Estimates from a network trained on simulations for known or invented materials (not simulated directly)

Calculations on BaZn(SeO₃)₂ in P2₁/c with ML-r2SCAN+rVV10 yield a CBM effective mass of 3.5 mₑ.

Calculations on C₁₁H₁₅LaO₁₀ in I4₁/a with ML-r2SCAN+rVV10 yield a CBM effective mass of 11.3 mₑ.

Calculations on CaCdTi₂O₆ in P2₁/m with ML-DFT-r2SCAN yield a CBM effective mass of 1.27 mₑ.

Calculations on K₃LiIBrCl₂ in P2₁ with ML-r2SCAN+rVV10 yield a CBM effective mass of 0.43 mₑ.

With ML-r2SCAN+rVV10, we obtain for CPO₂NF₂ in I-4 a CBM effective mass of 6.6 mₑ.

Calculations on Li2Mn3S4 in Ibam with ML-r2SCAN+rVV10 yield a CBM effective mass of 3.3 mₑ.

Calculations on Si₇Ag₁₇AuSe₂₃ in C2/c with ML-DFT-r2SCAN yield a CBM effective mass of 0.208 mₑ.

With ML-DFT-r2SCAN, we obtain for BeThSiO₅ in P2₁/c a CBM effective mass of 8.1 mₑ.

With ML-DFT-r2SCAN, we obtain for YScSnPo₃Se₂ in P-42₁m a CBM effective mass of 0.33 mₑ.

With ML-DFT-r2SCAN, we obtain for Ba3MgZn7O20 in F-43m a CBM effective mass of 2.9 mₑ.

Calculations on KCaHfSnF₁₁ in Cmm2 with ML-DFT-r2SCAN yield a CBM effective mass of 0.89 mₑ.

With ML-r2SCAN+rVV10, we obtain for HoAlInNO₇ in P-1 a CBM effective mass of 3.7 mₑ.

Calculations on Mg₂SiTe₄ in Pnma with ML-r2SCAN+rVV10 yield a CBM effective mass of 0.44 mₑ.

With ML-r2SCAN+rVV10, we obtain for TlAgHF in R3 a CBM effective mass of 0.55 mₑ.

With ML-DFT-r2SCAN, we obtain for Bi2CuIrO6 in P21/c a CBM effective mass of 3.1 mₑ.

With ML-r2SCAN+rVV10, we obtain for FeSnGeTeS₂ in P1 a CBM effective mass of 1.44 mₑ.

Calculations on HfIrSb in F-43m with ML-DFT-r2SCAN yield a CBM effective mass of 0.178 mₑ.

With ML-r2SCAN+rVV10, we obtain for C₁₂H₁₇Y₃O₇ in P-1 a CBM effective mass of 6.3 mₑ.

Calculations on La₂Y₃Mg₅Mo₅O₂₀ in P-1 with ML-r2SCAN+U yield a CBM effective mass of 4.6 mₑ.

With ML-r2SCAN+rVV10, we obtain for Si3Ge9BH19O3 in Pc a CBM effective mass of 0.83 mₑ.

Calculations on NaK₂AgBr₄ in I4/m with ML-r2SCAN+rVV10 yield a CBM effective mass of 0.40 mₑ.

With ML-DFT-r2SCAN, we obtain for Sr₂₄Nb₁₅O₆₀(SeO₄) in R3m a CBM effective mass of 11.7 mₑ.

With ML-r2SCAN+rVV10, we obtain for Na3Bi in P-3c1 a CBM effective mass of 0.069 mₑ.

With ML-r2SCAN+rVV10, we obtain for Bi2CdS4 in C2/m a CBM effective mass of 0.33 mₑ.

With ML-r2SCAN+rVV10, we obtain for C₁₂H₁₄HgCl₄P₂ in P2₁/c a CBM effective mass of 2.33 mₑ.

Calculations on Ge₆H₈Ag₂N₄O₆S in P-1 with ML-r2SCAN+rVV10 yield a CBM effective mass of 0.73 mₑ.

Calculations on Sn(OH)Br in R3m with ML-r2SCAN+rVV10 yield a CBM effective mass of 0.46 mₑ.

With ML-r2SCAN+rVV10, we obtain for Sr₂Th₂Br₉Cl₃ in P-1 a CBM effective mass of 23.2 mₑ.

With ML-DFT-r2SCAN, we obtain for Mg₂ZnO₃ in Cmcm a CBM effective mass of 0.33 mₑ.

Calculations on CsRbAg₄P₂S₈ in Aea2 with ML-r2SCAN+rVV10 yield a CBM effective mass of 0.42 mₑ.

Calculations on CuZrF₆·4H₂O in P2₁/c with ML-r2SCAN+rVV10 yield a CBM effective mass of 35 mₑ.

With ML-DFT-r2SCAN, we obtain for FrPaO₃ in Pm-3m a CBM effective mass of 11.8 mₑ.